These calculated values have been blurred a little, so none is exact.

The approximate DFT (r2SCAN) prediction for the transition level above valence band (+1/-1) of Sn on Ge's site next to interstitial H in zinc-blende SiGe (F-43m, an ordered alloy) (remark: Sn_Ge–H_i(+1) can rearrange into a lower defect) is about 0.16 eV.
The transition level above valence band (0/-1) obtained with approximate PBE0 for Al on Si's site next to interstitial F in α-quartz SiO2 (P3221) (remark: Al_Si–F_i(0) can rearrange into a lower defect; Al_Si–F_i can rearrange into a lower defect) is about 2.7 eV.
Q: What is the approximate r2SCAN with HSE06 band edges electron barrier for TaPd2 on Ge(001) (remark: this method failed its lab check)? A: 0.5 eV.
With exchange and correlation described by approximate r2SCAN+rVV10 with HSE06 band edges, the electron barrier from the lower sheet into the upper for a Bi2Te2Se/WSe2 heterobilayer is about -1.3 eV.
Approximate DFT (r2SCAN) predicts the solute-vacancy binding energy (positive if they attract) for Sn migration by the vacancy mechanism in Pt (Fm-3m, fcc, on Pt's site, paired with a vacancy of Pt) to be about 0.18 eV.
Estimated transition level above valence band (-2/-3) for H in an interstitial position paired with an O monovacancy in monoclinic HfO2 (remark: at or just beyond a band edge in HSE06) (approximate PBE0): about 5.85 eV.
The approximate hybrid DFT (HSE06) data give the binding energy (positive if they attract) (Nb_Zr(-1) + Si_Zr(-2) → Nb_Zr–Si_Zr(-3)) for a Si-for-Zr substitution paired with a Nb-for-Zr substitution in monoclinic ZrO2 (P21/c) (remark: some electrons of Si_Zr(-2) may be the host's own) as -0.15 eV.
